Estimated by a model fitted to DFT

Crystal; Symmetry; Case; Functional; Remark; Result
InGaZnO4; P2/m; vanadium migration by the interstitial mechanism, ordered crystalline, charge +1; ML-r²SCAN; -; migration barrier 0.87 eV
HfSiO4; I41/amd; As on Hf's site next to Y on Si's site; estimated HSE; -; binding energy (positive if they attract) (As_Hf(-1) + Y_Si(-1) → As_Hf–Y_Si(-2)) 0.4 eV
zinc(II) oxide; -; Ag atom occupying a Zn lattice site neighboring a Cu atom occupying a Zn lattice site; surrogate HSE; -; binding energy (positive if they attract) (Fermi level at the valence band's top) 0.05 eV
α-aluminium oxide; R3̄c; Fe atom occupying an Al lattice site neighboring a Hf atom occupying an Al lattice site; ML-HSE; -; binding energy (positive if they attract) (Fe_Al(-1) + Hf_Al(-1) → Fe_Al–Hf_Al(-2)) 1.17 eV
monoclinic hafnium dioxide; P2₁/c; interstitial In diffusion, monoclinic, 1+ charge state; ML-HSE; -; migration barrier 2.2 eV
hexagonal beryllia; P6₃mc; interstitial Ru diffusion, wurtzite, 2+ charge state; surrogate HSE; -; migration barrier 2.22 eV
aluminium nitride; -; As atom occupying an Al lattice site neighboring an interstitial Li atom; estimated HSE; shallow levels aren't counted; transition level above valence band (+3/+1) 2.36 eV
aluminium arsenide; -; La atom occupying an Al lattice site neighboring a Ni atom occupying an Al lattice site; surrogate HSE; shallow levels aren't counted; transition level above valence band (+1/0) 0.14 eV
InGaAs2; P-4m2; Pd migration by the interstitial mechanism, ordered zinc-blende, charge +1; ML-predicted r²SCAN; -; migration barrier 0.24 eV
CaF2; Fm-3m; Ag on Ca's site next to Al on Ca's site; surrogate HSE; -; binding energy (positive if they attract) (Ag_Ca(-1) + Al_Ca(-1) → Ag_Ca–Al_Ca(-2)) 0.37 eV
4H-carborundum; -; Bi atom occupying a C lattice site neighboring an interstitial Be atom; ML-predicted HSE; -; binding energy (positive if they attract) (Bi_C(+1) + Be_i(+2) → Bi_C–Be_i(+3)) -0.46 eV
rutile stannic oxide; P4₂/mnm; Ni atom occupying a Sn lattice site neighboring an interstitial N atom; ML-HSE; -; binding energy (positive if they attract) (Ni_Sn(0) + N_i(+3) → Ni_Sn–N_i(+3)) 1.35 eV